Properties predicted by machine learning for known or invented materials (not calculations).

Task: estimate the ML-HSE06 + SOC result for an Al₀.₆₈₇₅Ga₀.₃₁₂₅As₀.₂₅P₀.₆₂₅Sb₀.₁₂₅/AlAsP (P content 50%) heterostructure, strained to GaAs (001) (remark: this method failed a lab check).
Answer: conduction band offset (AlAs₀.₅P₀.₅ relative to Al₀.₆₈₇₅Ga₀.₃₁₂₅As₀.₂₅P₀.₆₂₅Sb₀.₁₂₅) -0.15 eV

Q: What does ML-r2SCAN+rVV10 give for Ca₃Ti₂O₇ (100) (Cmc2₁)/ZnGeP₂ (110) (I4̄2d) (remark: this method failed a lab check)?
A: The work of separation W_sep is 0.97 J/m2.

Task: estimate the ML-r²SCAN result for a-Al-Si-La-O-N (cation ratio Al:Si:La = 42:33:25, N/(N+O) = 0.11) (remark: a learned potential made the glass).
Answer: per-atom formation energy -3.01 eV per atom

Task: estimate the ML-r2SCAN+D3 result for a-Ge–Te–Se (57 at.% Ge, 36 at.% Te and 7 at.% Se) (remark: a learned potential made the glass).
Answer: predicted band gap excluding tail states 1.05 eV

Q: What does ML-r2SCAN+rVV10 with HSE06 band edges give for the point defect Zn_Te in orthorhombic CdZnTe₂ (Pmn2₁, no. 31) (remark: further charges may be stable)?
A: The (+1/0) defect level above the top of the valence band is 0.75 eV.

Task: estimate the ML-r2SCAN+rVV10 result for a-Zr₀.₆₁Nb₀.₂₅Hf₀.₁₄Ox (remark: a learned potential made the glass).
Answer: mass per unit volume 5.85 g/cm^3

Q: What does ML-r²SCAN give for W2GeC (P63/mmc) (remark: without LO-TO splitting)?
A: The highest optical phonon frequency at Γ is 671 1/cm.

Q: What does ML-r2SCAN+rVV10 give for amorphous Al79Sr18Si3 oxide (remark: a learned potential made the glass)?
A: The mass per unit volume is 3.32 g/cm^3.

Task: estimate the ML-r²SCAN result for Nb₃Te/GaN (0001̄).
Answer: interface energy E_int 0.57 J/m2

Q: What does ML-r2SCAN+rVV10 with HSE06 band edges give for a film of Sb (0001) (R3̄m) on InGaO₃ (0001) (P6₃/mmc) (remark: this method failed a lab check)?
A: The ΦBn is -0.10 eV.

Q: What does ML-HSE06 give for triclinic TlK₂PCl₆ (P1̄, no. 2)?
A: The predicted band gap is 2.46 eV.

Task: estimate the ML model of a learned potential result for a-Si₀.₆₉Y₀.₂₂Al₀.₀₉Ox.
Answer: density (d) 2.89 g/cm^3

Q: What does ML-r²SCAN give for Re and Co on each other's sites in hexagonal Co₃Re (P6₃/mmc, no. 194) (charge: 0)?
A: The antisite pair formation energy (nearby sites) is 0.80 eV.

Task: estimate the ML-r2SCAN with HSE06 band edges result for LaCu₂/GaP (001) (remark: this method failed a lab check).
Answer: ΦBn 0.88 eV

Task: estimate the ML-r²SCAN result for a (011̄2)-oriented rhombohedral Al₂MnLi₂ surface (R3̄m, no. 166).
Answer: work function Φ 3.19 eV

Task: estimate the ML-r²SCAN result for tetragonal Au₉Cu₆Co₅U (P4/nmm, no. 129).
Answer: bulk modulus B0 152 GPa